calcium orthostannate (space group P2$_1$/c), (10$\bar{1}$) facet
functional: ML-DFT-r2SCAN
VBM depth below vacuum: 5.50 eV

InP$_{0.6875}$As$_{0.3125}$/GaSb$_{0.8125}$As$_{0.1875}$ interface, (001) orientation, at the in-plane lattice constant of InP
functional: ML-HSE06 + SOC
remark: this method failed a lab check
conduction band step from InAs$_{0.3125}$P$_{0.6875}$ to GaAs$_{0.1875}$Sb$_{0.8125}$: 0.53 eV

indium(III) fluoride (space group R$\bar{3}$c), (11$\bar{2}$0) facet
functional: ML-DFT-r2SCAN
VBM depth below vacuum: 9.71 eV

TaB$_2$(10$\bar{1}$2) (P6/mmm)/PtS(101) (P4$_2$/mmc)
functional: ML-r2SCAN+rVV10
remark: this method failed a lab check
ideal work of separation (W$_{sep}$): 2.97 J/m2

CaZnO2 (space group Pna21)
functional: ML-DFT-r2SCAN
remark: without LO-TO splitting
maximum zone-center phonon frequency (no LO-TO splitting): 563 1/cm

amorphous Ni43Bi35Te22 oxide
functional: ML-DFT-r2SCAN
remark: a learned potential made the glass
static relative permittivity: 19.8

BaV$_4$O$_9$ (space group P2/c), (100) facet, from the bulk band edges
functional: ML-r2SCAN+U
VBM depth below vacuum: 3.65 eV

a-Zr–La–O–N (23.8 at.% Zr, 17.3 at.% La, 29.4 at.% O and 29.4 at.% N)
functional: ML-r2SCAN with HSE06's shift
remark: a learned potential made the glass; this method failed a lab check
predicted Tauc optical gap: 2.97 eV

HfFe$_5$ (space group F$\bar{4}$3m)
functional: ML-r2SCAN, from the Fermi surface
direction-averaged plasma frequency: 3.55 eV

Be$_3$Sc on top of a-HfSiO$_4$
functional: ML-DFT-r2SCAN
remark: a learned potential made the glass
unrelaxed work of adhesion: 2.67 J/m2

TbBe$_3$Fe$_8$Si$_{12}$ (space group P6$_3$22), (0001) facet
functional: ML-DFT-r2SCAN
work function: 4.40 eV

Al0.875Ga0.125N/ZnO on ZnO(10−10)
functional: ML-HSE06 + SOC
remark: this method failed a lab check
valence band step from ZnO to Al$_{0.875}$Ga$_{0.125}$N: -0.42 eV